* hexagonal TaB2 (0001) on a cubic SiC2N4 (111) substrate: ML-r2SCAN+rVV10 with HSE06 band edges (remark: this method failed a lab check) electron barrier 2.8 eV
* Mn3Eu2Sb2O2 (space group I4/mmm), neutral O vacancy (V_{O}), in the oxygen-rich limit: ML-r2SCAN formation energy 5.4 eV
* CuSr2SiIO4 (space group P-1): ML-r2SCAN (remark: without LO-TO splitting) highest zone-center phonon 1001 cm-1
* Ir3CoFe4 (space group Im-3m), neutral Fe vacancy (V_{Fe}), in the iron-rich limit: ML-r2SCAN formation energy 1.4 eV
* strontium gallium tantalate (Sr2GaTaO6) (space group I4/m), F substitutional on O (F_{O}): ML-r2SCAN with HSE06 band edges (remark: further charges may be stable) transition level above valence band (+1/0) 4.8 eV
* monolayer ZrSe2 supported on TaSe2: ML-r2SCAN+rVV10 with HSE06 band edges (remark: this method failed a lab check) electron barrier 0.6 eV
* bcc calcium, isolated Ti solute atom: ML-r2SCAN heat of solution from its element 1.2 eV
* tetragonal LaOBr (001) deposited on tetragonal Ba2OTe (001): ML-r2SCAN+rVV10 (remark: this method failed a lab check) work of separation 0.3 J/m²
* CsBa2Sb2Bi (space group C2/c): ML-r2SCAN+rVV10 bulk modulus 23 GPa
* glassy La0.64Si0.3Y0.06O1.65: ML-r2SCAN (remark: a learned potential made the glass) formation energy -3.5 eV/atom
* beryllium sulphide (BeS) (space group F-43m), interstitial Fe atom (Fe_{i}), in the growth environment that most promotes this defect: ML-r2SCAN with HSE06 band edges (remark: further charges may be stable) formation energy with Fermi level in mid gap 3.6 eV
* Ba2CaAl2As4 (space group C2/m), La on Ba's site: ML-HSE06 (remark: further charges may be stable) transition level above valence band (+1/0) 0.8 eV
* BaMnGeTe3 (space group Pmn21): ML-r2SCAN+rVV10 bulk modulus 31 GPa
* glassy silicon yttrium oxynitride (Y/(Si+Y) = 0.37, N/(N+O) = 0.94): ML-r2SCAN+rVV10 (remark: a learned potential made the glass) density 4.0 g/cm³
* glassy Ti0.31Bi0.09Te0.22Se0.38: ML-r2SCAN+rVV10 (remark: a learned potential made the glass) Young's modulus 37 GPa
* glassy Nb0.65Y0.22Ca0.13O2.085: ML-r2SCAN+rVV10 (remark: a learned potential made the glass) density 4.6 g/cm³
* SnTiRb2Cs6O8 (space group P21): ML-r2SCAN shear modulus 10 GPa
* Na₂AgPO₄ (space group Pnn2), Ce-for-Ag substitution, in the growth that favours it most: ML-r2SCAN+rVV10 with HSE06 band edges (remark: further charges may be stable) formation energy with Fermi level in mid gap 3.5 eV
* BaZnSiGeAu (space group I4mm): ML-r2SCAN, quasi-harmonic to first order mean linear thermal expansion at 300 K by r2SCAN 17 10⁻⁶/K
* LiTlCuGaS4 (space group I-4): ML-HSE06 estimated band gap 1.6 eV
* CuNi (space group C2/m), (10-1) face: ML-r2SCAN adsorption energy of NH3 by r2SCAN -0.9 eV
* Nb3SeS3 (space group P21/m): ML-r2SCAN+rVV10 estimated band gap 0.0 eV
* CuFrTe3Se (space group P212121): ML-r2SCAN+rVV10 formation energy -0.4 eV/atom
* Hg4TiZr2Hf (space group P4/mmm): ML-r2SCAN estimated band gap 0.0 eV